None of the values below was calculated or measured; each is a machine-learned estimate of what the named method would yield. Some random noise has been added.

In the case of an added Na atom on top of the layer immediately neighbouring substitutional O on the Se site in monolayer MoSe2, the binding energy (cost of moving the two defects far apart, all species neutral) from estimated DFT-HSE06 is 1.3 eV.
The estimated DFT-HSE06 prediction for the defect-pair binding energy of one Cl atom in place of a host S atom paired with an extra Mn atom on the monolayer at nearest-neighbour distance in monolayer MoS2 (remark: all defects neutral) is about 2.0 eV.
For the binding energy (neutral pair from neutral constituents, positive = bound) of a complex of an interstitial hydrogen atom and an interstitial titanium atom (H_i–Ti_i) in β-silicon nitride (P63/m), estimated DFT-HSE06 yields 2.4 eV.
The estimated DFT-HSE06 association energy (neutral defects, positive = bound) for interstitial Cl next to interstitial Cr in zinc-blende GaP (F-43m) is 1.23 eV.
Modelling Zr in an interstitial position next to F incorporated on the Se sublattice in ZnSe (zinc selenide) with estimated DFT-HSE06, one finds that the association energy for neutral pair from neutral constituents (> 0 is attractive) is 1.6 eV.
